Neural-network predictions for known or invented materials (not first-principles results):

We ran ML-r²SCAN+rVV10 on a film of rhombohedral NaHF2 (11-20) on hexagonal BN (0001) (remark: this method failed a lab check) and found that its W_sep is 0.24 J/m². We ran ML-r²SCAN+rVV10 on R-3c AlF3(01-12) on Fm-3m NaI(100) (remark: this method failed a lab check) and found that its W_sep is 0.37 J/m².